crystal	symmetry	case	theory	remark	result
fcc nickel	-	dilute solid solution of barium	ML-r2SCAN meta-GGA	-	ΔH_sol (elemental solute reference) 5.00 eV
Ta3TiC4	I4mm, tetragonal	-	ML-r2SCAN meta-GGA	-	estimated bandgap 0.00 eV
Ca2ZnO3	Cmc21	interstitial O	ML-r²SCAN with HSE06 band edges	further charges may be stable	(0/-) defect level above the top of the valence band 2.20 eV
In0.75Ga0.25As0.5625P0.4375/GaSb heterojunction (substrate: InAs(001))	-	-	ML-HSE06 + SOC	this method failed a lab check	CBO (GaSb relative to In0.75Ga0.25As0.5625P0.4375) 0.70 eV
RuLa2Ge2	C2/m, monoclinic	-	ML-r2SCAN meta-GGA	-	B_0 73 GPa
In0.0625Ga0.9375N/Al0.6875Ga0.3125N on AlN(0001)	-	-	ML-HSE06 + SOC	this method failed a lab check	VBO (In0.0625Ga0.9375N relative to Al0.6875Ga0.3125N) 0.77 eV
MnCr2O4	Pnma	-	ML-r²SCAN+U and HSE06	-	ε(0) 12.6
PuOsO4(011) slab	Cmmm, orthorhombic	-	an ML model of the study of adsorption in HSE06 (starting from r²SCAN's structures)	-	DFT-HSE06 adsorption energy of atomic sulfur -0.50 eV
PtMnBi2O6	C2/m, monoclinic	-	ML-r²SCAN+U	-	average electron effective mass 0.85 m_0
AlBa2AsSe5	Cmc2_1, orthorhombic	-	ML-r²SCAN+rVV10	without LO-TO splitting	highest Γ-point phonon frequency 408 cm⁻¹
amorphous Ba64In23Co13 oxide	-	-	ML-r2SCAN meta-GGA	a learned potential made the glass	static k value 16.1
La2PbO6(011) slab	P-1, triclinic	-	ML-r²SCAN+U+rVV10	-	surface energy 0.81 J m⁻²
Ca4AuSn8	Pmm2	-	ML-r2SCAN meta-GGA	-	ρ(300 K) 39.6 μΩ·cm
Na (110) [Im-3m] grown on BaNiO3 (10-10) [P6_3/mmc]	-	-	ML-r²SCAN+rVV10	this method failed a lab check	work per unit area to separate the interface into two free surfaces 1.23 J m⁻²
PtSn4 on top of InGaAs2 (001)	-	-	ML-r²SCAN with HSE06 band edges	this method failed a lab check	n-SBH -0.02 eV
ordered Sr0.25Ca0.75S	Cm, monoclinic	-	ML-r²SCAN+rVV10	-	shear elastic modulus 28.1 GPa
SnZrSi2S6	P-31c, trigonal	-	ML-HSE06 hybrid DFT	-	estimated bandgap 1.68 eV
SrLaGaSnTe2Se2	P1	-	ML-r²SCAN+rVV10	-	B_0 37.9 GPa
AuCrGeTe5	Pm	-	ML-r²SCAN+rVV10	-	estimated bandgap 0.00 eV
GaN covered by a-La0.8Ga0.2O1.5	-	-	ML-r²SCAN with hybrid band edges	a learned potential made the glass; this method failed a lab check	CBO (La0.8Ga0.2O1.5 relative to GaN) 1.65 eV
bilayer CuTe2Br	-	-	ML-r²SCAN+rVV10	this method failed a lab check	energy per unit area required to separate the layers 0.314 J m⁻²
Al2SiO5	C2221	-	ML-r²SCAN+rVV10	-	ΔE_f -3.20 eV atom⁻¹
W (110)/rutile-type GeO2 (100)	-	-	ML-r²SCAN+rVV10 with HSE06 band edges	-	n-SBH 0.27 eV
titanium(III) oxyfluoride	P4/mmm, tetragonal	-	ML-r²SCAN+rVV10	-	B_0 211 GPa
amorphous As35Sc33Al22Ti10 oxide	-	-	ML-r2SCAN meta-GGA	a learned potential made the glass	estimated band gap including tail states 3.41 eV
F-43m ZnTe(110) on Fm-3m KF(100)	-	-	ML-r²SCAN+rVV10 with HSE06 band edges	-	VBO (ZnTe relative to KF) 3.63 eV
CaIn2S4	Cccm	Fe on In's site	ML-r²SCAN with HSE06 band edges	further charges may be stable	(0/-) defect level above the top of the valence band 1.97 eV
ZnVAl12Mn7Sb2(100) slab	C2, monoclinic	-	ML-r2SCAN meta-GGA	-	electron work function 4.33 eV
Sn3Be6Ba2S12	P-42m, tetragonal	temperature: 300	ML-r²SCAN+rVV10	-	average lattice thermal conductivity κ_L at 300 K without isotope scattering (Boltzmann transport equation, r2SCAN) 2.24 W/mK
Zn2MgTe3	Cc, monoclinic	-	ML-r²SCAN and r²SCAN+rVV10	-	ε(0) 9.2
Pd3Bi8Ni3Lu6	C222_1, orthorhombic	-	ML-HSE06 hybrid DFT	-	estimated bandgap 0.00 eV
PbCdO3	R3c	(01-15) surface	ML-r2SCAN meta-GGA	-	surface energy 1.08 J m⁻²